Approximate values from a learned model for real and hypothetical materials (not simulated directly)

Compound & Symmetry & Functional & Result \\
\hline
Cu$_{2}$CdV$_{2}$SrSeO$_{12}$ & P$\bar{3}$ & ML-DFT-r2SCAN & predicted direct gap E$_{g}$^dir 1.40 eV \\
TiAuF6 & R-3 & ML-DFT-r2SCAN & upper limit of the phonon spectrum 674 cm^-1 \\
Zr$_{6}$GaSc & Amm2 & ML-DFT-r2SCAN & elastic tensor component C$_{33}$ 153 GPa \\
Ga$_{2}$GeSe$_{6}$ & C2/c & ML-r²SCAN+rVV10 shifted to the HSE06 gap & n(0) 2.59 \\